| formula | symmetry | case | theory | remark | transition level above valence band (0/-1) [eV] |
|---|---|---|---|---|---|
| K2Ga2Te3 | P-1 | H in an interstitial position | ML-DD-RSH-CAM | further charges may be stable | 1.43 |
| La3AgGeS7 | P63 | Ag on La's site | ML-HSE06 hybrid DFT | further charges may be stable | 0.46 |